Machine-learning estimates for materials that may not exist:

We ran ML-r2SCAN+U on MgCrF5 in P21/m and found that its band gap pressure coefficient is 21 meV/GPa.
We ran ML-r2SCAN on MgCd(SCN)4 in I-4 and found that its band gap pressure coefficient is -91 meV/GPa.
When rhombohedral Ti3Cu2Sb(PO4)6 in R3 is calculated with ML-r2SCAN+U, the band gap pressure coefficient is -4 meV/GPa.
When cubic KBaGeNbO6 in F-43m is calculated with ML-r2SCAN, the band gap pressure coefficient is 23 meV/GPa.
We ran ML-r2SCAN+U on orthorhombic ZnSnPdO4 in Imma and found that its band gap pressure coefficient is 7 meV/GPa.
We ran ML-r2SCAN on monoclinic Mg2Pt3O8 in C2/m and found that its band gap pressure coefficient is 12 meV/GPa.
When monoclinic Lu2ZnIrO6 in P2_1/c is calculated with ML-r2SCAN, the band gap pressure coefficient is -6 meV/GPa.
When monoclinic AgCuGeS3 in Cc is calculated with ML-r2SCAN+rVV10, the band gap pressure coefficient is 41 meV/GPa.
When cubic La3Y3B10S24 in Ia-3d is calculated with ML-r2SCAN, the band gap pressure coefficient is 1 meV/GPa.
When NaSe2InO8 in P-1 is calculated with ML-r2SCAN, the band gap pressure coefficient is 40 meV/GPa.
When α-hafnium nitride chloride is calculated with ML-r2SCAN+rVV10, the band gap pressure coefficient is -14 meV/GPa.
We ran ML-r2SCAN on TlSrGaF6 in P312 and found that its band gap pressure coefficient is -125 meV/GPa.
When rhombohedral CsIn3Cr2O8(OH)6 in R-3m is calculated with ML-r2SCAN, the band gap pressure coefficient is -34 meV/GPa.
We ran ML-r2SCAN on ponomarevite (K4Cu4OCl10) and found that its band gap pressure coefficient is -30 meV/GPa.
When tetragonal Ba2CrSnO6 in I4/mmm is calculated with ML-r2SCAN+U, the band gap pressure coefficient is 0 meV/GPa.
We ran ML-r2SCAN on monoclinic BaZnAs2O7 in P2_1/c and found that its band gap pressure coefficient is 24 meV/GPa.
When Hg2CdO2(TeO4) in P-1 is calculated with ML-r2SCAN, the band gap pressure coefficient is 8 meV/GPa.
When monoclinic YInSnS4 in P2_1 is calculated with ML-r2SCAN+rVV10, the band gap pressure coefficient is -136 meV/GPa.
We ran ML-r2SCAN+rVV10 on triclinic Mg3PbS4 in P-1 and found that its band gap pressure coefficient is -51 meV/GPa.
When Be2SiO2NF in P21/m is calculated with ML-r2SCAN, the band gap pressure coefficient is 48 meV/GPa.
When tetragonal Ti2Pt2InBi in I-42d is calculated with ML-r2SCAN, the band gap pressure coefficient is 7 meV/GPa.
We ran ML-r2SCAN+rVV10 on monoclinic CeCdBr6 in C2/m and found that its band gap pressure coefficient is -14 meV/GPa.
We ran ML-r2SCAN+rVV10 on Na2SrThTe4 in C2/c and found that its band gap pressure coefficient is -82 meV/GPa.
We ran ML-r2SCAN on cubic cesium magnesium chloride (CsMgCl3) in Pm-3m and found that its band gap pressure coefficient is 151 meV/GPa.
When tetragonal Bi8SiF6 in P422 is calculated with ML-r2SCAN, the band gap pressure coefficient is -106 meV/GPa.
We ran ML-r2SCAN+rVV10 on monoclinic La4Fe3Ge3Se11S2 in P2_1/c and found that its band gap pressure coefficient is -16 meV/GPa.
When tetragonal KBiO2 in P4/nmm is calculated with ML-r2SCAN+rVV10, the band gap pressure coefficient is -35 meV/GPa.
When monoclinic gadolinium chromate(V) (GdCrO4) in C2/c is calculated with ML-r2SCAN, the band gap pressure coefficient is -3 meV/GPa.
When Ca3ZnO4 in R-3c is calculated with ML-r2SCAN, the band gap pressure coefficient is 38 meV/GPa.
When triclinic SiLa2FeO6 in P1 is calculated with ML-r2SCAN+U, the band gap pressure coefficient is -19 meV/GPa.
We ran ML-r2SCAN on tetragonal Mg2BeInS4 in I-42m and found that its band gap pressure coefficient is -9 meV/GPa.
We ran ML-r2SCAN on monoclinic MgAl2TeS6 in C2/c and found that its band gap pressure coefficient is 20 meV/GPa.